# Neural-network predictions for possibly hypothetical materials

| crystal | symmetry | theory | Fermi-level density of states [per eV per atom] |
|---|---|---|---|
| Nb4Cr3Ga | #47 | ML-r2SCAN meta-GGA | 0.648 |
| La8Zn2Ge | C2/m | ML-r2SCAN meta-GGA | 0.93 |
| In2Ga4SnGe2Se3 | #166 | ML-r2SCAN+rVV10 | 0.0475 |
| Y3Ga8Cu6 | #44 | ML-r2SCAN meta-GGA | 0.267 |
| ZrZn2 | #62 | ML-r2SCAN meta-GGA | 0.476 |
| Sc2MgNi2Au2Al | #115 | ML-r2SCAN meta-GGA | 0.543 |
| In3Zn2Sn3 | Immm | ML-r2SCAN meta-GGA | 0.418 |
| Ca2MgScS4 | #10 | ML-r2SCAN meta-GGA | 0.283 |
| CaTi2Ga | P4/mmm | ML-r2SCAN meta-GGA | 0.555 |
| MgTa3Zr2N6 | C2/m | ML-r2SCAN meta-GGA | 0.279 |
| CaNiVP2 | #191 | ML-r2SCAN meta-GGA | 0.348 |
| La2Zn2O7 | Fd-3m | ML-r2SCAN+U | 0.396 |
| CaNdAl2Ga9Pd5 | #46 | ML-r2SCAN meta-GGA | 0.314 |
| Bi2IrPt3As4 | #19 | ML-r2SCAN meta-GGA | 0.334 |
| YZn2Ti | #123 | ML-r2SCAN meta-GGA | 0.464 |
| TiNi2NbN4 | #10 | ML-r2SCAN meta-GGA | 0.296 |
| Ta2Nb2Al | #12 | ML-r2SCAN meta-GGA | 0.89 |
| AlGaCu7AgRh2 | P-43m | ML-r2SCAN meta-GGA | 0.363 |
| YNiZn | #189 | ML-r2SCAN meta-GGA | 0.72 |
| Mg5Sc5Zn8Co4Rh4 | #87 | ML-r2SCAN meta-GGA | 0.504 |
| LaY2Sn2 | #127 | ML-r2SCAN meta-GGA | 0.632 |
| LiMnPt6 | #51 | ML-r2SCAN meta-GGA | 0.76 |
| Ta5V6ZnP3N | I23 | ML-r2SCAN meta-GGA | 0.567 |
| U2V2C3 | #12 | ML-r2SCAN meta-GGA | 0.710 |
| TiNbMgPt | #115 | ML-r2SCAN meta-GGA | 0.620 |
| Zr4MnMg3 | #123 | ML-r2SCAN meta-GGA | 0.587 |
| V3Si2 | #127 | ML-r2SCAN meta-GGA | 0.618 |
| Hf2CrSb | P21/m | ML-r2SCAN meta-GGA | 0.490 |
| ScFe | P6/mmm | ML-r2SCAN meta-GGA | 0.75 |
| Yb2Nd2Sb6O19 | Cm | ML-r2SCAN+U | 0.327 |
| Ca3Ni20Ge6 | #225 | ML-r2SCAN meta-GGA | 0.671 |
| Ce3Hf4ZrMo4Pt4 | Cmmm | ML-r2SCAN meta-GGA | 0.83 |